ML-r2SCAN+rVV10 shifted to the HSE06 gap predicts that Rb8Zr2Hg3Br8Cl14 [P1] has a limiting efficiency of a 0.5-micrometre-thick solar cell based on the direct absorption spectrum of 0 %.
ML-r2SCAN shifted to the HSE06 gap predicts that Na6Be3(BO3)4 [R3c] has a limiting efficiency of a 0.5-micrometre-thick solar cell based on the direct absorption spectrum of 0 %.
ML-r2SCAN shifted to the HSE06 gap predicts that Pr2Cu2O5 [Pbam, orthorhombic] has a limiting efficiency of a 0.5-micrometre-thick solar cell based on the direct absorption spectrum of 3 %.
ML-r2SCAN shifted to the HSE06 gap predicts that Ag4MgSi2Se7 [Cc, monoclinic] has a limiting efficiency of a 0.5-micrometre-thick solar cell based on the direct absorption spectrum of 17 %.
ML-r2SCAN+rVV10 shifted to the HSE06 gap predicts that NF3·3HF [P1] has a limiting efficiency of a 0.5-micrometre-thick solar cell based on the direct absorption spectrum of 0 %.
ML-r2SCAN+rVV10 shifted to the HSE06 gap gives Se32H34Cl4O6Mo2 [C2/c, monoclinic] a limiting efficiency of a 0.5-micrometre-thick solar cell based on the direct absorption spectrum of 13 %.
ML-r2SCAN+rVV10 shifted to the HSE06 gap predicts that Tl2AgAsCl6 [R-3] has a limiting efficiency of a 0.5-micrometre-thick solar cell based on the direct absorption spectrum of 2 %.
ML-r2SCAN+rVV10 shifted to the HSE06 gap predicts that Cs6ZnH2Au3Br7 [C2/m, monoclinic] has a limiting efficiency of a 0.5-micrometre-thick solar cell based on the direct absorption spectrum of 1 %.
ML-r2SCAN+U shifted to the HSE06 gap gives MnF3 [Pbam] a limiting efficiency of a 0.5-micrometre-thick solar cell based on the direct absorption spectrum of 5 %.
ML-r2SCAN+U shifted to the HSE06 gap predicts that CoPO4 [Pnma, orthorhombic] has a limiting efficiency of a 0.5-micrometre-thick solar cell based on the direct absorption spectrum of 9 %.
ML-r2SCAN+rVV10 shifted to the HSE06 gap predicts that C5H15Cl2NAsW [P-1, triclinic] has a limiting efficiency of a 0.5-micrometre-thick solar cell based on the direct absorption spectrum of 1 %.
ML-r2SCAN+rVV10 shifted to the HSE06 gap predicts that C8H7LaO9 [P-1, triclinic] has a limiting efficiency of a 0.5-micrometre-thick solar cell based on the direct absorption spectrum of 0 %.
ML-r2SCAN shifted to the HSE06 gap predicts that Cs3LiAg4H16N8 [I-4m2] has a limiting efficiency of a 0.5-micrometre-thick solar cell based on the direct absorption spectrum of 5 %.
ML-r2SCAN+rVV10 shifted to the HSE06 gap gives Ca5Mo2P7 [P-1, triclinic] a limiting efficiency of a 0.5-micrometre-thick solar cell based on the direct absorption spectrum of 23 %.
ML-r2SCAN+U shifted to the HSE06 gap predicts that Sr2LiSnF6 [Immm, orthorhombic] has a limiting efficiency of a 0.5-micrometre-thick solar cell based on the direct absorption spectrum of 9 %.
ML-r2SCAN shifted to the HSE06 gap gives In2Mo2O9 [P-1, triclinic] a limiting efficiency of a 0.5-micrometre-thick solar cell based on the direct absorption spectrum of 0 %.
ML-r2SCAN+rVV10 shifted to the HSE06 gap gives PuNpSn2As4S7 [P-1, triclinic] a limiting efficiency of a 0.5-micrometre-thick solar cell based on the direct absorption spectrum of 26 %.
ML-r2SCAN+U shifted to the HSE06 gap gives Lu4Co3RuO12 [C2/m, monoclinic] a limiting efficiency of a 0.5-micrometre-thick solar cell based on the direct absorption spectrum of 22 %.
ML-r2SCAN+rVV10 shifted to the HSE06 gap predicts that K2In2ZrSe6 [Pmn21] has a limiting efficiency of a 0.5-micrometre-thick solar cell based on the direct absorption spectrum of 16 %.
ML-r2SCAN shifted to the HSE06 gap gives HfTe3O8 [Ia-3, cubic] a limiting efficiency of a 0.5-micrometre-thick solar cell based on the direct absorption spectrum of 0 %.
ML-r2SCAN shifted to the HSE06 gap predicts that K2Al2As2O [Imma, orthorhombic] has a limiting efficiency of a 0.5-micrometre-thick solar cell based on the direct absorption spectrum of 7 %.
ML-r2SCAN+rVV10 shifted to the HSE06 gap predicts that B24H24CuN6O14S2 [P-1, triclinic] has a limiting efficiency of a 0.5-micrometre-thick solar cell based on the direct absorption spectrum of 0 %.
ML-r2SCAN+rVV10 shifted to the HSE06 gap predicts that K4InBr4F [I4/m, tetragonal] has a limiting efficiency of a 0.5-micrometre-thick solar cell based on the direct absorption spectrum of 0 %.
ML-r2SCAN shifted to the HSE06 gap gives Ba15CaSn8O32 [Cm, monoclinic] a limiting efficiency of a 0.5-micrometre-thick solar cell based on the direct absorption spectrum of 0 %.